Estimates, from a fitted model

# ML-estimated shear modulus [gigapascals]; ML-estimated volume per atom [Å³/atom]
CPtTi2 = 101 13.09
Sm2SrIn2O7 = 68 14.04
GaBMo = 131 11.91
Zr2Bi = 37.3 23.4
Zr0.9Ta0.1N0.964 = 161 11.93
Hg4Pd = 18.3 22.8
Mg2Si0.4802Ti0.0098Sn0.5Bi0.01 = 39.3 23.6
Zr3GeC2 = 116 15.05
Ta2P5 = 105 15.66
Fe0.9Ni0.1 = 68 11.92
Tb4S3 = 44.2 22.9
Lu2Ti2Sn2Cd2O13 = 72 11.97
Co0.97Mg0.03O0.87 (space group #225) = 66 9.70
Dy2SrIn2O7 = 69 13.66
Al2Cd4Se2S5 = 18.7 24.1
Fe2HoNi = 47.3 15.30
NaCdSb (space group #194) = 12.9 27.2
BaFe2As0.17P1.83 = 54 18.40
Mg2Si0.44Sn0.55Bi0.004Sb0.006 = 38.9 23.8
Ca6B3N7 = 36.2 14.26
LiFeBr4 (space group #88) = 7.4 27.5
Tl4PbS4 = 8.4 27.3
Ni2AlC = 72 10.28
WTi2 = 45.7 16.60